## LuMoO4 (P2/c), (310) surface
ML-r2SCAN meta-GGA results
specific surface energy: 1.0 J m⁻²